Estimates from a network trained on simulations for materials that may not exist (not simulated directly):

Formula & Method & Remark & Hole barrier from the first layer into the second [eV] \\
\hline
GaSb0.8125As0.1875/In0.625Ga0.375As0.625P0.375 heterojunction (substrate: In0.75Al0.25As(001)) & ML-HSE06 with spin–orbit coupling & this method failed a lab check & 0.59 \\
Ge0.90625Si0.09375/Ge0.53125Si0.46875 heterojunction (substrate: GaSb(001)) & ML-HSE06 with spin–orbit coupling & this method failed a lab check & 0.19 \\
AlN/In0.125Al0.125Ga0.75N on GaN(0001) & ML-HSE06 with spin–orbit coupling & this method failed a lab check & -0.60 \\
Ge0.6875Si0.3125/Sn heterojunction (substrate: Si(001)) & ML-HSE06 with spin–orbit coupling & this method failed a lab check & -0.40 \\